Neural-network predictions for real and hypothetical materials (not calculations):

At the ML-r²SCAN level, a neutral Bi monovacancy (V_Bi) in Cu2Bi2O5 [Pnma] (bismuth chemical potential at its upper limit) shows a unrelaxed formation energy of 6.9 eV.

At the ML-r2SCAN+rVV10 level, a neutral Ba vacancy in Ba2TiTe4 [P21/m] (Ba-rich) shows a unrelaxed formation energy of 6.1 eV.

According to ML-r²SCAN, a neutral Cu monovacancy (V_Cu) in Pt4PdCu2ScY2La2 [Imm2] (copper chemical potential at its upper limit) has a unrelaxed formation energy of 0.88 eV.

At the ML-r²SCAN level, a neutral Eu monovacancy (V_Eu) in Al4CoEu [P-62m] (europium chemical potential at its upper limit) shows a unrelaxed formation energy of 3.30 eV.

According to ML-r²SCAN, a neutral O monovacancy (V_O) in AlGaMnO4 [Cmcm] (oxygen chemical potential at its upper limit) has a unrelaxed formation energy of 5.7 eV.

According to ML-r²SCAN, a neutral Si monovacancy (V_Si) in BaSr2Si4Ir4 [I-43m] (silicon chemical potential at its upper limit) has a unrelaxed formation energy of 3.76 eV.

According to ML-r²SCAN, a neutral Sr monovacancy (V_Sr) in double perovskite WCaSr2O6 [P21/c] (strontium chemical potential at its upper limit) has a unrelaxed formation energy of 10.5 eV.

At the ML-r²SCAN level, a neutral Ga monovacancy (V_Ga) in Nb2GaBW2 [P-1] (gallium chemical potential at its upper limit) shows a unrelaxed formation energy of 2.77 eV.